Surrogate-model predictions for real and hypothetical materials:

ML-r2SCAN predicts that the (010) surface of Ba2Ge [Pnma] (from the bulk band edges) has an ionization energy of 2.2 eV.

ML-r2SCAN predicts that a (112)-oriented surface of BaBeCl4 [Immm] (from the bulk band edges) has an ionization energy of 7.9 eV.

ML-r2SCAN predicts that a (130)-oriented surface of Ag2InF5 [Cmcm] (from the bulk band edges) has an ionization energy of 6.7 eV.

ML-r2SCAN gives a (010)-oriented surface of CuZnO2 [Pmc21] (from the bulk band edges) an ionization energy of 5.7 eV.

ML-r²SCAN+rVV10 predicts that a (0001)-oriented surface of TiN2O6F2 [P-3m1] (from the bulk band edges) has an ionization energy of 8.6 eV.

ML-HSE06 gives the (001) surface of Ca3Fe2O6 [I4/mmm] (from the bulk band edges) an ionization energy of 5.3 eV.

ML-r2SCAN predicts that a (001)-oriented surface of Si4Fe2O11 [P-1] (from the bulk band edges) has an ionization energy of 7.7 eV.

ML-HSE06 predicts that a (001)-oriented surface of BaTi4O9 [Pmmn] (from the bulk band edges) has an ionization energy of 8.2 eV.

ML-HSE06 gives a (100)-oriented surface of PtGeOS2 [C2/m] (from the bulk band edges) an ionization energy of 6.5 eV.

ML-HSE06 gives a (130)-oriented surface of Zn2TiO4 [Imma] (from the bulk band edges) an ionization energy of 6.9 eV.

ML-HSE06 gives the (122) surface of Ga5Sb3S3 [Pmm2] (from the bulk band edges) an ionization energy of 5.3 eV.

ML-r2SCAN predicts that a (11-1)-oriented surface of CaFe2(PO4)2 [C2/c] (from the bulk band edges) has an ionization energy of 5.0 eV.

ML-r²SCAN+U gives a (10-14)-oriented surface of Ba2NiSO6 [R-3m] (from the bulk band edges) an ionization energy of 5.1 eV.

ML-HSE06 gives a (110)-oriented surface of Zn3Sn2O7 [Cmc21] (from the bulk band edges) an ionization energy of 8.4 eV.

ML-r²SCAN+rVV10 predicts that a (112)-oriented surface of Fr2Si2Hg3Se4S4 [P-1] (from the bulk band edges) has an ionization energy of 5.5 eV.

ML-r2SCAN predicts that the (010) surface of Bi2MgRuO6 [P1] (from the bulk band edges) has an ionization energy of 4.7 eV.

ML-HSE06 gives a (101)-oriented surface of Mg2SiSe4 [I-42m] (from the bulk band edges) an ionization energy of 6.9 eV.

ML-HSE06 gives the (110) surface of BaLaCuO3 [Cmcm] (from the bulk band edges) an ionization energy of 3.9 eV.

ML-HSE06 gives a (010)-oriented surface of IrSbS [Pca21] (from the bulk band edges) an ionization energy of 6.2 eV.

ML-r²SCAN+U gives a (100)-oriented surface of β-CoB4O7 (from the bulk band edges) an ionization energy of 9.3 eV.

ML-HSE06 predicts that a (102)-oriented surface of NiCdS4 [P2/c] (from the bulk band edges) has an ionization energy of 5.8 eV.

ML-r2SCAN predicts that a (120)-oriented surface of BaYBS4 [Fmmm] (from the bulk band edges) has an ionization energy of 5.7 eV.

ML-HSE06 gives a (001)-oriented surface of Ca6Mg7F26 [Immm] (from the bulk band edges) an ionization energy of 10.1 eV.

ML-HSE06 gives a (130)-oriented surface of LuAlN2 [Pmc21] (from the bulk band edges) an ionization energy of 4.2 eV.